Neural-network predictions for known or invented materials

Task: estimate the ML-r2SCAN meta-GGA result for Ga3Mo3Ru in P2_1/m, no. 11.
Answer: R(650 nm) 56 %

Q: What does ML-r2SCAN meta-GGA give for LaCo2InP in Cm, no. 8?
A: The incompressibility K is 92 GPa.

Q: What does ML-r2SCAN meta-GGA give for HoRu6Ti6 in P6/mmm, no. 191 (remark: probably metallic, and in good metals electrons carry most of the heat)?
A: The minimum lattice thermal conductivity is 1.0 W/m-K.

Q: What does ML-r2SCAN meta-GGA give for Sr2Pd3AuGe4 in P-4m2, no. 115?
A: The R(650 nm) is 69 %.